Rough figures, taken from calculations and perturbed at random

Within approximate HSE06, the Ta_Hf-Y_Hf pair in HfO2 in Pca21 is found to have a transition level for 0/-1 relative to the VBM of 4.95 eV.